All values below are estimates from a machine-learned model of what the named method would give, not calculations or measurements. Some random noise has been added.

Evaluating the interfacial segregation energy for Au at an interstitial site at the interface of Si(001) with an overlayer of NiAs2 (remark: an idealized interface) with ML-r2SCAN gives about -2.2 eV.
For the segregation energy (dopant energy at the best interface site minus that inside the semiconductor) for an extra Zr atom between lattice sites at an interface site in the Os/Ge(111) stack (remark: an idealized interface), the ML-r2SCAN value is about -3.3 eV.
Turning to substitutional Be on the Si site at the boundary between Si(111) and a film of Pt2Si (remark: an idealized interface), the ML-r2SCAN interfacial segregation energy (energy at the preferred interface site, taking the semiconductor interior as zero) amounts to -0.6 eV.
The table lists the ML-r2SCAN dopant segregation energy (positive if the dopant prefers the semiconductor interior to every interface site) for interstitial B at the Si(110) face beneath a layer of WB (remark: an idealized interface) as -3.35 eV.
The short answer is that the ML-r2SCAN segregation energy per atom (most stable interface position minus a position inside the semiconductor) for the N_i defect at an interface site in the amorphous Sc0.9Al0.1O1.5/Si(001) stack (remark: an idealized interface; a learned potential made the glass) is about -2.3 eV.
For Ta at an interstitial site located at the SiGe(110)/ScSi (CrB type) boundary (remark: an idealized interface), the ML-r2SCAN best-site segregation energy is -2.0 eV.
The ML-r2SCAN best-site segregation energy for an interstitial B atom at the TiPt3/Si(001) interface (remark: an idealized interface) is -2.07 eV.
In ML-r2SCAN, the best-site segregation energy associated with Sn occupying one Si site at the plane of contact between Pt3Ga and Si(001) (remark: an idealized interface) is about 0.1 eV.
[ML-r2SCAN] The interface segregation energy (lowest-energy interface site minus semiconductor bulk site) for Pt at an interstitial site at the interface that Si(001) forms with amorphous SnO2 (remark: an idealized interface; a learned potential made the glass) is -0.52 eV.
Within ML-r2SCAN, the bulk-to-interface segregation energy for the Nb_i defect at the interface that Si(110) forms with Mo3Ge (remark: an idealized interface) comes to -2.5 eV.
For the segregation energy (energy change on moving the dopant from inside the semiconductor to its most stable interface site) of an interstitial Pd atom in the interfacial region of Mg/Si(111) (remark: an idealized interface), ML-r2SCAN yields -2.5 eV.
Note on interstitial C at an interface site in the Li/Si(001) stack (remark: an idealized interface): segregation energy (best interface site versus semiconductor bulk, negative values favour pile-up) with ML-r2SCAN is -2.4 eV.
At the ML-r2SCAN level, the segregation energy per dopant atom for Pt at an interstitial site at the interface of Si(111) with an overlayer of LaSe (relaxed from COD 1539378) (remark: an idealized interface) is -2.05 eV.
If ML-r2SCAN is used for Ta2B on Si(111) with the Zr interstitial at the interface (remark: an idealized interface), the resulting solute segregation energy (energy with the dopant at its preferred interface site less that with it in the semiconductor) is -3.26 eV.
Density functional theory with ML-r2SCAN puts the interfacial segregation energy (energy at the preferred interface site, taking the semiconductor interior as zero) for Cr (bcc) on Ge(001) with O at an interstitial site at the interface (remark: an idealized interface) at -1.24 eV.
Method: ML-r2SCAN; property: solute segregation energy (energy with the dopant at its preferred interface site less that with it in the semiconductor); structure: Se at a site normally held by Si in the interfacial region of CaGe2/Si(111) (remark: an idealized interface); value: -1.82 eV.
